Estimates for ideal, clean interfaces

At the surrogate r²SCAN+rVV10 level, a film of bcc Na(100) on tetragonal Mo2B(101) shows a work of separation (WoS) of 1.3 J/m².
At the surrogate r²SCAN+rVV10 level, I4/mmm WSi2(110) on Pnma La2TiO5(001) (remark: this method failed a lab check: work of separation) shows a work of separation (WoS) of 1.7 J/m².
At the surrogate r²SCAN+rVV10 level, a film of cubic BaMoO3(110) on palmierite-type Ba3V2O8(01-12) (remark: this method failed a lab check: work of separation) shows a work of separation (WoS) of 1.3 J/m².
At the surrogate r²SCAN+rVV10 level, a film of body-centered tetragonal In(110) on cubic LaCd(100) shows a work of separation (WoS) of 2 J/m².
According to surrogate r²SCAN+rVV10, a film of orthorhombic Cu2GeTe3(010) on cubic FeCo(110) has a work of separation (WoS) of 1.8 J/m².
At the surrogate r²SCAN+rVV10 level, P63/mmc Ti3AlC2(0001) on I-42d CuGaSe2(110) (remark: this method failed a lab check: work of separation) shows a work of separation (WoS) of 3 J/m².
At the surrogate r²SCAN+rVV10 level, a film of monoclinic Ir4Si5(100) on fcc Co(111) shows a work of separation (WoS) of 3.2 J/m².
According to surrogate r²SCAN+rVV10, a film of orthorhombic CaAg(001) on cubic ThN(100) has a work of separation (WoS) of 1.3 J/m².
At the surrogate r²SCAN+rVV10 level, Fm-3m CaO(100) on I-42m Cu2CdSnS4(001) shows a work of separation (WoS) of 0.6 J/m².
According to surrogate r²SCAN+rVV10, a film of 1T-PtTe2(0001) on rock-salt ErAs(100) has a work of separation (WoS) of 0.6 J/m².
At the surrogate r²SCAN+rVV10 level, a film of antifluorite Rh2P(110) on cubic HoTl(100) shows a work of separation (WoS) of 3.8 J/m².
At the surrogate r²SCAN+rVV10 level, a film of hexagonal Co(10-10) on tetragonal Hf2Si(101) shows a work of separation (WoS) of 4.2 J/m².